Estimates for ideal, clean interfaces

Calculations on body-centered tetragonal In(001) on tetragonal Fe2B(001) with ML-predicted r²SCAN+rVV10 yield a work of separation of 2.5 J/m². With ML-predicted r²SCAN+rVV10, we obtain for P-6m2 GaSe(0001) on P41212 TeO2(110) a work of separation of 0.2 J/m². Calculations on P42/mnm IrO2(101) on P-31m PbSb2O6(11-20) with ML-predicted r²SCAN+rVV10 (remark: this method failed a lab check: work of separation) yield a work of separation of 1.6 J/m². With ML-predicted r²SCAN+rVV10, we obtain for cubic Cs2SnCl6(100) on tetragonal WO3(001) a work of separation of 0.2 J/m². Calculations on orthorhombic TiGe2(111) on anti-ThCr2Si2-type Gd2BiO2(001) with ML-predicted r²SCAN+rVV10 yield a work of separation of 2.1 J/m². With ML-predicted r²SCAN+rVV10, we obtain for cubic LuMg(100) on cubic TiRu(111) a work of separation of 4.4 J/m². Calculations on orthorhombic IrSi(101) on D0a TaNi3(001) with ML-predicted r²SCAN+rVV10 yield a work of separation of 4.1 J/m². Calculations on orthorhombic V2B3(010) on cubic CrN(100) with ML-predicted r²SCAN+rVV10 (remark: this method failed a lab check: work of separation) yield a work of separation of 4.5 J/m². With ML-predicted r²SCAN+rVV10, we obtain for cubic LaSb(100) on CrB-type NiB(010) a work of separation of 1.7 J/m². With ML-predicted r²SCAN+rVV10, we obtain for P4/mbm Mo3B2(100) on P63/mmc Ho(10-10) a work of separation of 4.1 J/m². With ML-predicted r²SCAN+rVV10, we obtain for Fm-3m Pt(111) on P63mc CdS(11-20) (remark: this method failed a lab check: work of separation) a work of separation of 1.4 J/m². With ML-predicted r²SCAN+rVV10, we obtain for tetragonal Cr5B3(001) on ZrSi2-type HfGe2(001) a work of separation of 4.3 J/m². With ML-predicted r²SCAN+rVV10, we obtain for orthorhombic Cu2GeTe3(010) on 2H-AgAlO2(10-10) (remark: this method failed a lab check: work of separation) a work of separation of 0.5 J/m². Calculations on Pm-3m SrTl(100) on Pm-3m ScPt3(100) with ML-predicted r²SCAN+rVV10 yield a work of separation of 3.2 J/m². Calculations on F-43m ZnS(110) on I-42d CuAlSe2(110) with ML-predicted r²SCAN+rVV10 yield a work of separation of 1.3 J/m². Calculations on antifluorite Rh2P(110) on loellingite FeAs2(001) with ML-predicted r²SCAN+rVV10 (remark: this method failed a lab check: work of separation) yield a work of separation of 2.6 J/m². Calculations on tetragonal BaMoO4(101) on orthorhombic GeS(001) with ML-predicted r²SCAN+rVV10 yield a work of separation of 0.3 J/m². Calculations on CoAl(110) on SiO2(0001) (quartz structure) with ML-predicted r²SCAN+rVV10 (remark: this method failed a lab check: a work of adhesion's change between two substrates) yield a work of separation of 0.2 J/m². With ML-predicted r²SCAN+rVV10, we obtain for Immm K2PtS2(011) on Fm-3m PbS(100) a work of separation of 0.4 J/m². With ML-predicted r²SCAN+rVV10, we obtain for tetragonal CuAu(101) on orthorhombic Co2Si(001) a work of separation of 2.8 J/m². Calculations on Pm-3m HoHg(100) on Cmcm AgCuS(010) with ML-predicted r²SCAN+rVV10 (remark: this method failed a lab check: work of separation) yield a work of separation of 3 J/m². With ML-predicted r²SCAN+rVV10, we obtain for P63/mcm Sc5Ge3(10-11) on Pnma Ni2Ge(101) a work of separation of 2.9 J/m². With ML-predicted r²SCAN+rVV10, we obtain for P6222 NbSi2(0001) on P63/mcm Sc5Si3(0001) a work of separation of 3.1 J/m². Calculations on kagome CoSn(20-21) on fcc Co(100) with ML-predicted r²SCAN+rVV10 yield a work of separation of 3.4 J/m².